Machine-learning estimates, not calculations

[ML-HSE06] cubic In2O3, nearest-neighbor pair of zinc substituting for indium and an Y_In substitution: binding energy with pair and constituents neutral = 0.16 eV
[ML-predicted HSE06] C (Fd-3m), Cr_i-Cr_i complex: binding energy (attraction positive) for Cr_i(+1) + Cr_i(+2) → Cr_i–Cr_i(+3) = -0.29 eV
[estimated HSE06] baddeleyite-type HfO2, substitutional Sc on the Hf sublattice next to a N atom at an interstitial site (remark: shallow levels aren't counted): (+1/0) level measured from the valence band maximum = 2.31 eV
[estimated HSE06 hybrid DFT] β-gallium sesquioxide, interstitial vanadium diffusion, 5+ charge state: migration barrier = 1.4 eV